Estimates for ideal, clean interfaces

a ScSi(111)/HfB2(0001) stack was studied in ML-r2SCAN+rVV10, where its work of separation equals 3.84 J/m².
Within ML-r2SCAN+rVV10, a hexagonal La(0001)/TbMg(110) stack is found to have a work of separation of 1.54 J/m².
Within ML-r2SCAN+rVV10, an Ag(100)/RbCaF3(110) stack (remark: this method failed a lab check: work of separation) is found to have a work of separation of 0.5 J/m².
Within ML-r2SCAN+rVV10, P-3m1 NiTe2(0001) on Pa-3 CuS2(110) is found to have a work of separation of 0.42 J/m².
a KLuS2(10-14)/PbF2(110) stack was studied in ML-r2SCAN+rVV10, where its work of separation equals 0.79 J/m².
a hexagonal GaN(10-10)/MgCN2(01-12) stack was studied in ML-r2SCAN+rVV10, where its work of separation equals 1.58 J/m².
I4/mmm Hf3Te2(001) on Fm-3m CaO(100) was studied in ML-r2SCAN+rVV10 (remark: this method failed a lab check: work of separation), where its work of separation equals 0.37 J/m².
an InTe(111)/NbPd3(112) stack was studied in ML-r2SCAN+rVV10, where its work of separation equals 2.13 J/m².
Pm-3m TlCl(100) on Pnma MoO3(100) was studied in ML-r2SCAN+rVV10, where its work of separation equals 0.25 J/m².
R-3m CaCN2(01-12) on I-42d CuAlS2(110) was studied in ML-r2SCAN+rVV10, where its work of separation equals 1.25 J/m².
P4132 Mo3Al2C(100) on P6/mmm YSi2(11-20) was studied in ML-r2SCAN+rVV10, where its work of separation equals 2.75 J/m².
a MnIr(112)/TaC(100) stack was studied in ML-r2SCAN+rVV10, where its work of separation equals 2.89 J/m².
Within ML-r2SCAN+rVV10, I4/mcm TlSe(100) on R-3m KLaTe2(0001) is found to have a work of separation of 0.28 J/m².
I4/mcm Pt3Ge(101) on C2/m TaTe2(20-1) was studied in ML-r2SCAN+rVV10, where its work of separation equals 1.15 J/m².
a Rb2PtCl6(100)/RbAlF4(001) stack was studied in ML-r2SCAN+rVV10, where its work of separation equals 0.19 J/m².
Within ML-r2SCAN+rVV10, Fm-3m LaS(100) on P-62m Pd2Si(11-21) is found to have a work of separation of 1.84 J/m².
Within ML-r2SCAN+rVV10, C2/m CuAl(001) on Pnma SrHfO3(001) (remark: this method failed a lab check: work of separation) is found to have a work of separation of 1.65 J/m².
Within ML-r2SCAN+rVV10, a FePt(101)/Sm(0001) stack is found to have a work of separation of 3.35 J/m².
Within ML-r2SCAN+rVV10, a TbZn(111)/WN(0001) stack is found to have a work of separation of 4.64 J/m².
P4/mmm FePt(100) on Pm-3m RuAl(110) was studied in ML-r2SCAN+rVV10, where its work of separation equals 3.86 J/m².
Within ML-r2SCAN+rVV10, Pnma Ru2Si(100) on Pm-3m SrTiO3(110) (remark: this method failed a lab check: work of separation) is found to have a work of separation of 1.58 J/m².
a Nb6C5(021)/Hf5Al3N(0001) stack was studied in ML-r2SCAN+rVV10, where its work of separation equals 3.87 J/m².
Within ML-r2SCAN+rVV10, Pm-3m NbO(100) on I4/mcm Ta2B(001) is found to have a work of separation of 4.69 J/m².
Within ML-r2SCAN+rVV10, a cubic C(110)/CoSb3(110) stack is found to have a work of separation of 2.66 J/m².